Crystal  Symmetry  Case  Method  Remark  Result
CdAgPPtS6  Pna21  -  ML-DFT-r2SCAN  -  electronic permittivity 7.00
monolayer ZrNCl in contact with IrO2 (110)  -  -  ML-r²SCAN+rVV10  -  unrelaxed work of separation 0.33 J/m²
amorphous SiO2/HfO2 with a mixed-oxide dipole layer (75% Pr, 25% Al)  -  -  ML-DFT-r2SCAN  a learned potential made the glass; this method failed a lab check; the HfO2 is largely crystalline  threshold shift -0.479 V
BiSr4AsO  I4mm  for T = 300 K  ML-r²SCAN+rVV10  -  isotopically pure lattice thermal conductivity 1.73 W/(m K)
amorphous SiO2/HfO2 with a mixed-oxide dipole layer (75% Po, 25% Sc)  -  -  ML-DFT-r2SCAN  a learned potential made the glass; this method failed a lab check; the HfO2 is largely crystalline  threshold shift -0.777 V
Ru2CaO6  P-31m  -  ML-PBEsol+U  without LO-TO splitting  highest zone-center phonon 665 cm-1
Au2Pd14Sn2In3ZrCa3 (0001)  P-62m  -  ML-DFT-PBEsol  -  surface energy 1.11 J/m2
TiS on AlGaSb2(110)  -  -  ML-r²SCAN with HSE06 band edges  this method failed a lab check  electron barrier 0.61 eV
Y5Lu15Ga12C4  P1  (12-2) surface  ML-DFT-r2SCAN  -  work function 3.42 eV
bilayer LaHBr2  -  -  ML-r²SCAN+rVV10  this method failed a lab check  work of separation 0.212 J/m²
Cs2Sr(SeO4)2·2H2O  P-1  -  ML-DFT-r2SCAN  -  shear modulus 11.4 GPa
MgCdGe2Te4  I-4  -  ML-DFT-r2SCAN  -  electronic permittivity by r2SCAN 11.2
magnesium difluoride  P4_2/mnm  fluorine vacancy diffusion, ion charge: -1, path: the easiest  ML-r²SCAN on a learned potential's paths  -  migration barrier 0.55 eV
Rh14Pt2Ni3Cu2  C2/m  -  ML-DFT-r2SCAN  -  formation energy 0.02 eV/atom
tellurium(VI) oxide (101)  P-42_1m  from the bulk band edges  ML-DFT-r2SCAN  -  ionization potential 8.62 eV
CaV2CoCuO8  P3  -  ML-r²SCAN+U  -  formation energy -2.18 eV/atom
TmOF  R-3m  magnesium atom occupying a thulium lattice site (MgTm), growth conditions giving the lowest defect formation energy  ML-r²SCAN with HSE06 band edges  further charges may be stable  formation energy with Fermi level in mid gap 0.25 eV
V2Zn4O9  P2_1  lithium atom occupying a zinc lattice site (Li_{Zn})  ML-r²SCAN with HSE06 band edges  further charges may be stable  transition level above valence band (0/-1) 0.80 eV
kesterite ZnAg2SiS4  -  neutral silver vacancy defect (VAg), silver-rich environment  ML-DFT-r2SCAN  -  formation energy 0.99 eV
Sn2V (11-21)  P6_222  -  ML-RPBE  -  adsorption energy of N by RPBE -0.81 eV
Hf in hcp Co at 550 K  -  -  ML-DFT-r2SCAN  -  free energy of segregation to grain boundaries -0.68 eV
In6Sc4S15  R-3  -  ML-DFT-r2SCAN  -  electronic permittivity by r2SCAN 7.28
amorphous 59.9SrO·38.6SiO2·1.5La2O3  -  -  ML-DFT-r2SCAN  a learned potential made the glass  formation energy -3.19 eV/atom
a-ZrO2–Au3Be interface  -  -  ML-DFT-r2SCAN  a learned potential made the glass; this method failed a lab check  effective work function 4.21 eV